## rhombohedral CaPtF₆ (space group R3̄)
ML-GW (G₀W₀@r²SCAN) results
estimated least direct gap with spin-orbit coupling: 6.8 eV

## orthorhombic In₂WO₆ (space group P2₁2₁2₁)
ML-GW (G₀W₀@r²SCAN) results
estimated least direct gap with spin-orbit coupling: 4.5 eV

## rhombohedral CeHBr₂ (space group R3m)
ML-r²SCAN+rVV10 results
estimated least direct gap with spin-orbit coupling: 1.1 eV

## monoclinic Zn₃In₉SbSe₃S₁₅ (space group Cc)
ML-HSE06 results
estimated least direct gap with spin-orbit coupling: 1.7 eV

## Li2KYBr6 (space group Pmmm)
ML-HSE06 results
estimated least direct gap with spin-orbit coupling: 5.2 eV

## CuSi3P2 (space group P1)
ML-HSE06 results
estimated least direct gap with spin-orbit coupling: 1.1 eV

## tetragonal BiMgO₂F (space group P4mm)
ML-r²SCAN+rVV10 results
estimated least direct gap with spin-orbit coupling: 2.9 eV

## rhombohedral CaAg₆Cl₈ (space group R3̄)
ML-HSE06 results
estimated least direct gap with spin-orbit coupling: 3.3 eV

## Al5As3S3 (space group I212121)
ML-r²SCAN+rVV10 results
estimated least direct gap with spin-orbit coupling: 1.9 eV

## CsHS2O6F2 (space group C2/c)
ML-HSE06 results
estimated least direct gap with spin-orbit coupling: 7.8 eV

## monoclinic Mg₂₄Zn₃Cu₃SbSe₂₇O₃ (space group C2/c)
ML-r²SCAN results
estimated least direct gap with spin-orbit coupling: 1.1 eV

## orthorhombic Tl₂SeOF₄ (space group Cmcm)
ML-HSE06 results
estimated least direct gap with spin-orbit coupling: 4.5 eV

## cubic K₂Na₃Sb₅Te₆As₄ (space group Fm3̄m)
ML-r²SCAN results
estimated least direct gap with spin-orbit coupling: 0.8 eV

## rhombohedral Ca₂PAt (space group R3̄m)
ML-HSE06 results
estimated least direct gap with spin-orbit coupling: 2.4 eV

## monoclinic CsLiBeBr₄ (space group P2₁/m)
ML-HSE06 results
estimated least direct gap with spin-orbit coupling: 5.8 eV

## monoclinic SbO₂Cl (space group C2/c)
ML-r²SCAN results
estimated least direct gap with spin-orbit coupling: 2.4 eV